BiPt₂Sb (P6̄m2) by ML-r2SCAN meta-GGA -> ħω_p 6.52 eV
Zn₅Y (P6₃/mmc) by ML-r2SCAN meta-GGA -> ħω_p 4.62 eV
LaMgCoAl2 (P4/mmm) by ML-r2SCAN meta-GGA -> ħω_p 1.98 eV
PtSr₃C₂ (P6₃/mmc) by ML-r2SCAN meta-GGA -> ħω_p 2.74 eV